Output of a DFT surrogate for known or invented materials

Q: What does ML-r2SCAN+rVV10 give for Fm-3m K2SnCl6(110) on R-3c InF3(10-14) (remark: this method failed a lab check)?
A: The work of separation is 0.64 J/m^2.

Q: What does ML-r2SCAN with HSE06 band edges give for a La_Zn center in K₂Zn(H₂P₂O₇)₂·2H₂O (space group P-1, triclinic) (remark: further charges may be stable)?
A: The transition level ε(0/-1) measured from the VBM is 5.73 eV.

Task: estimate the ML-r2SCAN meta-GGA result for the Zr-Pd-Ga compound Zr₃PdGa₃ (space group C2/m, monoclinic).
Answer: bulk modulus B0 131 GPa

Q: What does ML-HSE06 hybrid DFT give for O vacancy in Sr9Ni2S4O14 (space group C2/m) (remark: further charges may be stable)?
A: The transition level ε(+1/0) measured from the VBM is 0.95 eV.

Task: estimate the ML-r2SCAN meta-GGA result for CaLa₃V₄O₁₆ (calcium lanthanum vanadium oxide) (space group P-4m2, tetragonal) (remark: without LO-TO splitting).
Answer: highest-frequency Γ mode without LO–TO splitting 888 1/cm

Task: estimate the ML-r2SCAN+rVV10 result for bilayer MoAg2Se4 (remark: this method failed a lab check).
Answer: work of separation 0.290 J/m^2

Q: What does ML-r2SCAN+rVV10 give for the Pd₃Ga₂Te₂ bilayer (remark: this method failed a lab check)?
A: The work of separation is 0.478 J/m^2.

Q: What does ML-r2SCAN with HSE06's shift give for amorphous Zn70Al15Sn15 oxide (remark: a learned potential made the glass; this method failed a lab check)?
A: The estimated Tauc optical gap is 2.49 eV.

Q: What does ML-r2SCAN meta-GGA give for HfZr7S16 (space group P6mm)?
A: The modulus of elasticity in shear is 20.8 GPa.

Task: estimate the ML-r2SCAN meta-GGA result for glassy silicon aluminum oxynitride (Si₀.₆₄Al₀.₃₆O₁.₃₉₂N₀.₂₈₅) (remark: a learned potential made the glass).
Answer: ΔE_form -2.60 eV per atom

Q: What does ML-r2SCAN meta-GGA give for the Sc-Zr-Ga compound Sc₂ZrGa₃ (space group Cmmm, orthorhombic)?
A: The ωp is 3.78 eV.

Q: What does ML-r2SCAN meta-GGA give for SrGaTaO₅ (strontium gallium tantalum oxide) (space group C2/c, monoclinic)?
A: The hole effective mass mp* is 2.93 mₑ.

Q: What does ML-r2SCAN+rVV10 with HSE06 band edges give for ZnP₂(001) covered by Si₂N₂O(110)?
A: The valence-band edge of the film above that of the substrate is -1.52 eV.

Task: estimate the ML model of a dielectric-dependent hybrid+SOC result for the CaHfO₃/YSc₀.₅In₀.₅O₃ heterojunction on SrZr₀.₅Ti₀.₅O₃(001) (remark: this method failed a lab check).
Answer: conduction-band edge of the second layer above that of the first layer 0.16 eV

Q: What does ML-r2SCAN meta-GGA give for a single Pd ↔ Mg site swap in Sr-Mg-Pd compound SrMgPd (space group Pnma, orthorhombic) (charge: 0)?
A: The E_f (close antisite pair) is 1.41 eV.

Q: What does ML-r2SCAN+rVV10 give for La2ZnNiS5 (space group Pnma)?
A: The hole effective mass mp* is 1.74 mₑ.